# Machine-learning estimates

Q: What does ML-r2SCANh give for TaTi15O32 in P-4m2?
A: The formation energy from the elements is -3.36 eV/atom.

Task: estimate the ML-r2SCAN+rVV10 result for Sc6Y4O15 in P-3m1.
Answer: shear modulus 69 GPa